Estimated by a model fitted to DFT

We ran ML-HSE06 on the (Hf(Zn) + Li(Zn)) complex in InGaZnO4 (P2/m, No. 10) (an ordered alloy) and found that its association energy (positive means attraction) for E_F = E_v + E_g/2 is 0.9 eV.
When the (Be(Ga) + Cl(As)) complex in cubic GaAs is calculated with estimated HSE06, the association energy (positive means attraction) for E_F = E_v + E_g/2 is 0.89 eV.
When interstitial Ag (Ag(i)) diffusion in tetragonal SnO (q = +2) is calculated with ML-predicted HSE06, the migration barrier is 0.52 eV.
When the (Ag(Cu) + Na(Cu)) complex in cuprite Cu2O is calculated with estimated HSE06, the association energy (positive means attraction) for Ag(Cu)^• + Na(Cu)^× → (Ag(Cu)-Na(Cu))^• is 0.11 eV.
When Be on Mo's site next to Se on S's site in 2H-MoS2 (P63/mmc) is calculated with ML-predicted HSE06 (remark: shallow levels aren't counted), the E(-2/-3) - E_VBM is 1.12 eV.
When the (Na(Hf) + C(i)) complex in monoclinic HfO2 is calculated with ML-HSE06, the association energy (positive means attraction) for Na(Hf)′′′ + C(i)^•••• → (Na(Hf)-C(i))^• is 4.16 eV.
When the (As(In) + Mo(In)) complex in c-In2O3 is calculated with estimated HSE06, the association energy (positive means attraction) for As(In)^× + Mo(In)^• → (As(In)-Mo(In))^• is 0.43 eV.
We ran estimated HSE06 on the (As(La) + Ge(La)) complex in A-La2O3 and found that its association energy (positive means attraction) for neutral pair from neutral constituents is 0.62 eV.
When the (Na(Si) + Nb(Si)) complex in α-quartz SiO2 is calculated with ML-HSE06, the association energy (positive means attraction) for Na(Si)^• + Nb(Si)^• → (Na(Si)-Nb(Si))^•• is 0.51 eV.
When S migration by the interstitial mechanism in ZrO2 (P42/nmc) (tetragonal, charge 0) is calculated with ML-predicted r2SCAN, the migration barrier is 1.08 eV.
We ran ML-predicted HSE06 on the (As(O) + Cl(O)) complex in wurtzite BeO (P63mc, No. 186) and found that its association energy (positive means attraction) for As(O)^•• + Cl(O)^• → (As(O)-Cl(O))^••• is -0.53 eV.
When the (Be(i) + N(i)) complex in wurtzite GaN (P63mc, No. 186) is calculated with ML-predicted HSE06 (remark: shallow levels aren't counted), the E(+3/+2) - E_VBM is 0.14 eV.
We ran estimated HSE06 on interstitial P (P(i)) diffusion in 3C-SiC (q = +1) and found that its migration barrier is 1.96 eV.
When S on C's site next to Se on C's site in C (Fd-3m) is calculated with estimated HSE06, the association energy (positive means attraction) for E_F = E_v + E_g/2 is 0.69 eV.
We ran ML-predicted r2SCAN on vacancy-assisted diffusion of substitutional Na on Al sites in corundum Al2O3 (q = -5) and found that its migration barrier is 2.5 eV.
When the (Cu(Zn) + H(i)) complex in cubic ZnTe is calculated with ML-HSE06, the association energy (positive means attraction) for neutral pair from neutral constituents is 2.71 eV.
We ran ML-HSE06 on the (Te(Ge) + Zn(Ge)) complex in diamond-cubic Ge (Fd-3m, No. 227) and found that its association energy (positive means attraction) for Te(Ge)^•• + Zn(Ge)′′ → (Te(Ge)-Zn(Ge))^× is 1.45 eV.
When the (B(La) + Sr(La)) complex in rhombohedral LaAlO3 is calculated with estimated HSE06, the association energy (positive means attraction) for B(La)^••• + Sr(La)^× → (B(La)-Sr(La))^••• is 0.64 eV.
When interstitial Ba (Ba(i)) diffusion in rutile TiO2 (q = +2) is calculated with estimated r2SCAN, the migration barrier is 1.7 eV.
We ran ML-estimated HSE06 on the (Sn(Ga) + Ga(i)) complex in beta-Ga2O3 (C2/m, No. 12) and found that its association energy (positive means attraction) for Sn(Ga)^• + Ga(i)^••• → (Sn(Ga)-Ga(i))^•••• is -1.18 eV.
We ran surrogate HSE06 on the (F(O) + Na(Hf)) complex in hafnon (HfSiO4) and found that its association energy (positive means attraction) for neutral pair from neutral constituents is 6.7 eV.
We ran ML-estimated HSE06 on the (Ga(Hf) + Si(Zr)) complex in HfZrO4 (Pc, No. 7) (an ordered alloy) and found that its association energy (positive means attraction) for Ga(Hf)′ + Si(Zr)^• → (Ga(Hf)-Si(Zr))^× is 0.61 eV.
When the (C(i) + H(i)) complex in wurtzite ZnO (P63mc, No. 186) is calculated with ML-predicted HSE06, the association energy (positive means attraction) for C(i)^• + H(i)^• → (C(i)-H(i))^•• is -0.13 eV.
When the (Ga(Si) + Hf(Si)) complex in β-Si3N4 is calculated with ML-estimated HSE06, the association energy (positive means attraction) for p-type limit, E_F = E_v is 0.08 eV.
We ran ML-predicted HSE06 on the (Na(Zn) + H(i)) complex in cubic ZnSe and found that its association energy (positive means attraction) for E_F = E_v + E_g/2 is 0.87 eV.
We ran ML-estimated HSE06 on the (Mg(Sn) + Nb(Sn)) complex in rutile SnO2 (remark: shallow levels aren't counted) and found that its E(0/-1) - E_VBM is 0.82 eV.
When the (Ag(Zn) + Cd(Zn)) complex in zinc blende ZnS (F-43m, No. 216) is calculated with ML-estimated HSE06 (remark: shallow levels aren't counted), the E(0/-1) - E_VBM is 0.7 eV.
When the (Y(W) + H(i)) complex in tungstenite (WS2) (P63/mmc, No. 194) is calculated with ML-predicted HSE06, the association energy (positive means attraction) for Y(W)′ + H(i)^• → (Y(W)-H(i))^× is 1.15 eV.
We ran surrogate HSE06 on the (Fe(Al) + Ga(Al)) complex in 2H-AlN and found that its association energy (positive means attraction) for n-type limit, E_F = E_c is -0.01 eV.
We ran ML-HSE06 on the (O(N) + Cl(i)) complex in h-BN (P63/mmc, No. 194) and found that its association energy (positive means attraction) for O(N)^• + Cl(i)^× → (O(N)-Cl(i))^• is 0.75 eV.
When Li on Y's site next to a vacancy of Y in cubic Y2O3 (Ia-3) is calculated with ML-estimated HSE06, the association energy (positive means attraction) for Li(Y)^× + V(Y)^× → (Li(Y)-V(Y))^× is 1.8 eV.